compound	space group	case	theory	remark	result
LaGaB2O6	R-3	-	ML-r2SCAN meta-GGA	-	clamped-ion dielectric permittivity ε(∞) 3.5
DyH2(111) (Fm-3m)/CsS(011) (Immm) junction	-	-	ML-r2SCAN+rVV10	this method failed a lab check	work of separation (WoS) 0.4 J m⁻²
Ta2Ir2InSb	P-4m2	-	ML-HSE06 hybrid DFT	-	clamped-ion dielectric permittivity ε(∞) 16
CaNb2O6(100) (Pbcn)/LiRhO2(10-14) (R-3m) heterojunction	-	-	ML-r2SCAN+rVV10 with HSE06 band edges	-	Ev(CaNb2O6) - Ev(LiRhO2) -2.0 eV
Ba2TeO5	Pnma	-	ML-r2SCAN meta-GGA	-	hole eff. mass 5 mₑ
Bi2BaS4	P1	-	ML-r2SCAN+rVV10	-	hole eff. mass 1.3 mₑ
Fe2DyO4I	P4/mmm	substitutional Sn impurity at the Fe site	ML-HSE06 hybrid DFT	further charges may be stable; 4f levels left out	acceptor ionization energy (0/1−) 1.6 eV
Bi3Zr2Li	P-4m2	-	ML-r2SCAN+rVV10	-	formation enthalpy -0.4 eV/atom